A (131) slab of Tm₃ScO₆ (space group #14) was studied in ML-DFT-r2SCAN (remark: 4f levels left out), where its ionization energy equals 6.06 eV.
Within ML-DFT-r2SCAN, a (32̄1̄2) slab of Sr₆YIn(BO₃)₆ (space group #148) is found to have an ionization energy of 5.36 eV.
A (211) slab of TiTc₂O₆ (space group #136) was studied in ML-DFT-r2SCAN, where its ionization energy equals 5.57 eV.
A (0001) slab of LaAsO₃ (space group #182) was studied in ML-r2SCAN+rVV10, where its ionization energy equals 5.53 eV.
The (10-1) surface of KBiF4 (space group P21/m) was studied in ML-r2SCAN+rVV10, where its ionization energy equals 6.80 eV.
Within ML-DFT-r2SCAN, a (111) slab of Zr₃SnO₈ (space group #206) is found to have an ionization energy of 7.05 eV.
Within ML-r2SCAN+rVV10, a (0001) slab of RbLi₂Ag₃P₂ (space group #166) is found to have an ionization energy of 1.94 eV.
A (102̄) slab of InBa₂NbO₆ (space group #4) was studied in ML-DFT-r2SCAN, where its ionization energy equals 4.72 eV.
Within ML-DFT-r2SCAN, a (202̄1) slab of RbY₂InSe₄ (space group #187) is found to have an ionization energy of 4.29 eV.
Within ML-DFT-r2SCAN, the (100) surface of Rb8Ta6O19 (space group I4/m) is found to have an ionization energy of 4.72 eV.
Within ML-DFT-r2SCAN, a (100) slab of Zn₂Si₃Hg₂As₄P₄ (space group #43) is found to have an ionization energy of 5.16 eV.
A (212) slab of Hf₂₄SnSi₇O₆₄ (space group #111) was studied in ML-r2SCAN+D4, where its ionization energy equals 6.94 eV.
Within ML-r2SCAN+rVV10, the (01-14) surface of RbTh2P3 (space group P-3m1) is found to have an ionization energy of 3.99 eV.
Within ML-DFT-r2SCAN, a (010) slab of LaHgS₂ (space group #26) is found to have an ionization energy of 5.71 eV.
A (101̄) slab of Ca₂GeS₄ (space group #14) was studied in ML-DFT-r2SCAN, where its ionization energy equals 5.63 eV.
Within ML-r2SCAN+U+rVV10, a (213̄1) slab of Cs₄Cu₂Ni₄O₅ (space group #190) is found to have an ionization energy of 2.30 eV.